Surrogate-model predictions

ML-predicted HSE06 predicts that B on Zn's site next to Sb on Ga's site in InGaZnO4 (space group P2/m) (an ordered alloy) (remark: shallow levels aren't counted) has a (3+/+) defect level above the top of the valence band of 2.86 eV.
ML-estimated HSE06 gives La on Hf's site next to P on Hf's site in HfO2 (space group Pca21) (remark: shallow levels aren't counted) a (+/0) defect level above the top of the valence band of 0.78 eV.